Estimates, from a fitted model

compound | ML-estimated modulus of compression [GPa]
MgMoS0.02O3.98 | 82
Sm3Cd2InS8 (samarium cadmium indium sulfide) | 72
Ce6SiGe6O23 | 135
Co2O3 (cobalt oxide) | 236
Cs0.581Tl0.249Fe1.72Se2 (cesium thallium iron selenide) | 23.9
Al0.8544Ga0.0356B2 (aluminum gallium boride) | 169
Sb4H4Se6NI | 20.0
SnB2 (tin boride) | 126
Al2.01SiO4.43F1.7H0.3 | 158
Bi2TeBr | 37.1
Fe2CO4 | 120
IrP (iridium phosphide) | 238
CoH2SeO5 | 47.5
In2Sc5Si (indium scandium silicide) | 77
ReIrCoFe intermetallic | 279
YRu2 (I4/mmm) | 173